Surrogate-model predictions

ML-r2SCAN+rVV10 gives fcc Au(110) on top of hexagonal TaSi$_2$(10$\bar{1}$0) a work of separation of 3.12 J m-2. ML-r2SCAN+rVV10 predicts that γ-AgI(110) on top of orthorhombic LiC(101) has a work of separation of 0.35 J m-2. ML-r2SCAN+rVV10 predicts that tetragonal Si$_3$Ge(112) [diamond structure (110)] on top of cubic Rb$_2$S(110) has a work of separation of 0.94 J m-2. ML-r2SCAN+rVV10 gives tetragonal Ir$_3$Si(101) on top of trigonal Nd$_2$O$_2$S(0001) (remark: this method failed a lab check: work of separation) a work of separation of 1.64 J m-2. ML-r2SCAN+rVV10 predicts that Im-3m Li(111) on P6/mmm YSi2(10-10) has a work of separation of 1.95 J m-2. ML-r2SCAN+rVV10 predicts that cementite-type Cr$_3$C(011) on top of tetragonal MnPd(101) has a work of separation of 4.15 J m-2. ML-r2SCAN+rVV10 predicts that tetragonal SnO$_2$(100) on top of rocksaline MgMoN$_2$(10$\bar{1}$0) has a work of separation of 1.57 J m-2. ML-r2SCAN+rVV10 gives rhombohedral TlErS$_2$(0001) on top of rhombohedral Sr$_2$NI(0001) a work of separation of 0.27 J m-2.